Estimated by a model fitted to DFT

With ML-estimated r²SCAN+rVV10, we obtain for a film of Mo(110) on SnO(001) (litharge structure) (remark: this method failed a lab check: a work of adhesion's change between two substrates) a W_sep of 1.73 J/m^2.